Predictions of a model fitted to DFT.

ML-r2SCAN run on non-crystalline SiLaOxNy (Si:La = 91:9, O:N = 65:35) (remark: a learned potential made the glass) finished: estimated electronic band gap taking tail states into account = 3.3 eV
ML-r2SCAN+D3 run on non-crystalline Ge12S30Se48Si10 (remark: a learned potential made the glass) finished: estimated gap without tail states = 2.1 eV